Neural-network predictions for known or invented materials (not calculations)

formula, space group, theory, bulk modulus B0 [GPa]
ScNbPd2, P-6m2, ML-r2SCAN, 151
Cs₂Na₂IrO₄, #12, ML-r2SCAN, 40